Surrogate-model predictions

Task: estimate the surrogate r²SCAN+rVV10 result for ScAs (100) [Fm3̄m]/LaMg₃ (111) [Fm3̄m].
Answer: work of separation W_sep 1.4 J/m²

Task: estimate the surrogate r²SCAN+rVV10 result for LaTaO₄ (001) [P2₁/c]/AlP (110) [F4̄3m].
Answer: work of separation W_sep 1.5 J/m²

Q: What does surrogate r²SCAN+rVV10 give for WSi₂ (101) [I4/mmm]/K₂Se (110) [Fm3̄m] (remark: this method failed a lab check: work of separation)?
A: The work of separation W_sep is 0.8 J/m².

Q: What does surrogate r²SCAN+rVV10 give for the Fe (110)/SiO₂ (100) (rutile structure) interface (remark: this method failed a lab check: a work of adhesion's change between two substrates)?
A: The work of separation W_sep is 0.9 J/m².

Task: estimate the surrogate r²SCAN+rVV10 result for Be (0001) [P6₃/mmc]/VIr₃ (111) [Pm3̄m].
Answer: work of separation W_sep 4.7 J/m²

Task: estimate the surrogate r²SCAN+rVV10 result for NbAs (001) [I4₁md]/Sc₂C (011̄1) [P3̄m1].
Answer: work of separation W_sep 3 J/m²

Q: What does surrogate r²SCAN+rVV10 give for IrO₂ (110) [P4₂/mnm]/ZrSi (111) [Cmcm]?
A: The work of separation W_sep is 3.5 J/m².

Task: estimate the surrogate r²SCAN+rVV10 result for Co₂Al₉ (001) [P2₁/c]/NbP (101) [I4₁md].
Answer: work of separation W_sep 3.2 J/m²

Q: What does surrogate r²SCAN+rVV10 give for NaCl (110) [Fm3̄m]/LaAlO₃ (011̄2) [R3̄c]?
A: The work of separation W_sep is 0.7 J/m².

Q: What does surrogate r²SCAN+rVV10 give for Cmcm HfTe5(010) on P-6m2 LiPd(10-11)?
A: The work of separation W_sep is 1.3 J/m².

Task: estimate the surrogate r²SCAN+rVV10 result for TiSe₂ (0001) [P3̄m1]/GeTe (111) [Fm3̄m] (remark: this method failed a lab check: work of separation).
Answer: work of separation W_sep 0.4 J/m²

Task: estimate the surrogate r²SCAN+rVV10 result for Ti₂O₃ (112̄0) [R3̄c]/Y₂C (0001) [R3̄m].
Answer: work of separation W_sep 2.1 J/m²

Q: What does surrogate r²SCAN+rVV10 give for HfN (100) [Fm3̄m]/RbF (100) [Fm3̄m] (remark: this method failed a lab check: work of separation)?
A: The work of separation W_sep is 0.6 J/m².

Q: What does surrogate r²SCAN+rVV10 give for AuSn (101̄1) [P6₃/mmc]/Ta₃B₂ (110) [P4/mbm]?
A: The work of separation W_sep is 3.1 J/m².

Task: estimate the surrogate r²SCAN+rVV10 result for I4/mcm CoSn2(101) on I4/mmm TiGa3(101).
Answer: work of separation W_sep 2 J/m²

Task: estimate the surrogate r²SCAN+rVV10 result for ZrO₂ (111) [Fm3̄m]/OsAl₂ (001) [I4/mmm].
Answer: work of separation W_sep 1.9 J/m²

Task: estimate the surrogate r²SCAN+rVV10 result for Pm-3m RuAl(110) on Fm-3m BaF2(110) (remark: this method failed a lab check: work of separation).
Answer: work of separation W_sep 0.7 J/m²

Q: What does surrogate r²SCAN+rVV10 give for P63/mmc Pm(0001) on P6/mmm ScB2(10-11)?
A: The work of separation W_sep is 2.6 J/m².

Q: What does surrogate r²SCAN+rVV10 give for Pm-3m HoTl(110) on R-3m KNdS2(10-14) (remark: this method failed a lab check: work of separation)?
A: The work of separation W_sep is 0.9 J/m².

Q: What does surrogate r²SCAN+rVV10 give for Ni₃Si (110) [Pm3̄m]/BaTe (100) [Fm3̄m] (remark: this method failed a lab check: work of separation)?
A: The work of separation W_sep is 1.7 J/m².

Q: What does surrogate r²SCAN+rVV10 give for BaBr₂ (001) [Pnma]/Ta₂O₅ (100) [C2/c]?
A: The work of separation W_sep is 0.6 J/m².

Q: What does surrogate r²SCAN+rVV10 give for AuSn (0001) [P6₃/mmc]/Hf₃AlN (001) [Cmcm]?
A: The work of separation W_sep is 3 J/m².

Task: estimate the surrogate r²SCAN+rVV10 result for P42/mnm V8N(100) on P4/mbm Nb3B2(100).
Answer: work of separation W_sep 5.4 J/m²

Task: estimate the surrogate r²SCAN+rVV10 result for SrHg (110) [Pm3̄m]/BaTi₂O₅ (001) [C2] (remark: this method failed a lab check: work of separation).
Answer: work of separation W_sep 1 J/m²